Predictions of a model fitted to DFT for known or invented materials (not first-principles results):

Q: What does ML-DFT-r2SCAN give for a (001)-oriented surface of In₄Sc₃Zr₇Mg₈Cu₃Sn₆Sb₄ in Pm?
A: The surface energy per unit area is 0.9 J/m2.

Task: estimate the ML-DFT-HSE06 result for CoGaGe2As4 in I-42m.
Answer: estimated bandgap energy 0.0 eV

Q: What does ML-DFT-r2SCAN give for Rb₂Sc₂NpSe₆ in C2/m?
A: The isotopically pure average lattice thermal conductivity at 300 K (r2SCAN, BTE) is 1.9 W/m·K.

Q: What does ML-r2SCAN, quasi-harmonic to first order give for NiCo in P4/nmm?
A: The r2SCAN-calculated average linear thermal expansivity at T = 300 K is 11 ppm/K.

Q: What does an ML model of the study of adsorption in HSE06+D4 (starting from r2SCAN's structures) give for a (101̄2)-oriented surface of BaNbVO₆ in P3?
A: The HSE06-D4 adsorption energy of H₂O is -0.9 eV.

Q: What does ML-DFT-r2SCAN give for a (110)-oriented surface of SrAgSn₃ in I4mm?
A: The Cl adsorption energy (r2SCAN) is -1.6 eV.

Q: What does ML-r2SCAN with HSE06's shift give for non-crystalline Al–Hf–O–N (26.8 at.% Al, 15.8 at.% Hf, 28.7 at.% O and 28.7 at.% N) (remark: a learned potential made the glass; this method failed a lab check)?
A: The estimated Tauc bandgap Eg is 3.8 eV.

Q: What does ML-DFT-r2SCAN give for the (100) surface of Mn2Pt2AlGe in P21/m?
A: The work function φ is 4.0 eV.

Q: What does ML-r2SCAN+rVV10 with HSE06 band edges give for I4/mmm Bi2O2Se(103) on F-43m CdTe(100)?
A: The valence-band offset (Bi₂O₂Se minus CdTe) is -0.7 eV.

Q: What does ML-r2SCAN with HSE06 band edges give for a rhodium atom occupying a germanium lattice site (RhGe) in Ca₂Ge₇O₁₆ in P4̄b2 (in the growth that favours it most) (remark: further charges may be stable)?
A: The formation energy (EF = Eg/2) is 1.2 eV.

Task: estimate the ML-DFT-r2SCAN result for LaC4 in C2/m (remark: without LO-TO splitting).
Answer: top zone-centre optical mode 1942 1/cm

Task: estimate the ML-DFT-r2SCAN result for In3AlP4 in I-42m.
Answer: electronic dielectric constant 9

Task: estimate the ML-r2SCAN+rVV10 result for LaBi₃Te₆ in P2₁/m.
Answer: me* 0.6 mₑ

Q: What does ML-r2SCAN+rVV10 with HSE06 band edges give for ML BiOCl supported on Pb(100) (remark: this method failed a lab check)?
A: The barrier height ΦBn is -0.3 eV.

Task: estimate the ML-DFT-r2SCAN result for Na₃Cu(NO₃)(P₂O₇)·3H₂O in P2₁/m.
Answer: incompressibility 38 GPa

Task: estimate the ML-r2SCAN+rVV10 result for AlFeSn3S6 in P3m1.
Answer: modulus of rigidity 16 GPa

Q: What does ML-r2SCAN+rVV10 with HSE06 band edges give for a nitrogen atom occupying a tellurium lattice site (NTe) in KLaTe₂ in R3̄m (in the growth that favours it most) (remark: further charges may be stable)?
A: The formation energy (EF = Eg/2) is 1.5 eV.

Q: What does ML-HSE06 with spin–orbit coupling give for In0.75Al0.25P/In0.875Ga0.125P on InP(001) (remark: this method failed a lab check)?
A: The valence-band offset (In₀.₇₅Al₀.₂₅P minus In₀.₈₇₅Ga₀.₁₂₅P) is -0.1 eV.

Q: What does ML-DFT-r2SCAN give for PtCuRh₂ in Pmmn?
A: The incompressibility is 241 GPa.

Task: estimate the ML-r2SCAN+rVV10 result for tetragonal LaOF(100) on c-BN(110) (remark: this method failed a lab check).
Answer: work of separation 1.1 J/m2

Task: estimate the ML-DFT-r2SCAN result for a single Gd ↔ B site swap in Gd₂BO₆ in C2/c (charge: 0).
Answer: energy required to interchange two atoms on nearby lattice sites 3.9 eV

Q: What does ML-r2SCAN+rVV10 give for a single Ge ↔ Si site swap in GeSiSe₃ in P2₁/c (charge: 0)?
A: The energy required to interchange two atoms on nearby lattice sites is 1.3 eV.

Q: What does ML-r2SCAN, quasi-harmonic to first order give for HfNb₂C in Cmmm?
A: The r2SCAN-calculated average linear thermal expansivity at T = 300 K is 5 ppm/K.

Task: estimate the ML-r2SCAN+rVV10 result for non-crystalline Sn–B–Zn–O (22.5 at.% Sn, 7.7 at.% B, 6.6 at.% Zn and 63.2 at.% O) (remark: a learned potential made the glass).
Answer: formation energy per atom (E_form) -1.8 eV/atom

Task: estimate the ML-DFT-r2SCAN result for Zn₉Cu₂Sn₃Mo₁₈Ir₄ in C2/m.
Answer: estimated bandgap energy 0.0 eV

Task: estimate the ML-r2SCAN+rVV10 with HSE06 band edges result for Te on As's site in Cd2GeSiAs4 in I-4 (in the growth that favours it most) (remark: further charges may be stable).
Answer: formation energy (EF = Eg/2) 0.8 eV

Task: estimate the ML-DFT-r2SCAN result for ZrAuIn in P6̄m2.
Answer: bulk resistivity at room temperature 57 μΩ-cm

Q: What does ML-DFT-r2SCAN give for the (131) surface of LuSIr2 in Cmcm?
A: The work function φ is 4.2 eV.

Task: estimate the ML-r2SCAN+U result for Na₂La₂Fe₄SnO₁₂ in P2₁/m (at 300 K).
Answer: isotopically pure lattice thermal conductivity 2.9 W/m·K

Q: What does ML-DFT-r2SCAN give for huntite-type LaFe₃(BO₃)₄ (remark: without LO-TO splitting)?
A: The top zone-centre optical mode is 1302 1/cm.

Task: estimate the ML model of the study of a defect (r2SCAN, against HSE06's band edges) result for interstitial palladium (Pdᵢ) in BaTi₄O₉ in Pmmn (remark: further charges may be stable).
Answer: defect formation enthalpy at mid-gap EF under the growth conditions most favourable to the defect 0.9 eV

Q: What does ML-DFT-r2SCAN give for CuBeGaSe₃ in C222₁?
A: The high-frequency dielectric constant ε∞ (r2SCAN) is 7.6.